Estimated by a model fitted to DFT

| formula | method | remark | result |
|---|---|---|---|
| cubic ZrIr₃ (100) with a B2 NdHg (100) overlayer | ML-predicted r2SCAN+rVV10 | - | separation work 4.42 J m-2 |
| Pb(111) on SrMoO4(001) (scheelite structure) | ML-predicted r2SCAN+rVV10 | this method failed a lab check: a work of adhesion's change between two substrates | ideal work of separation (W_sep) 0.35 J m-2 |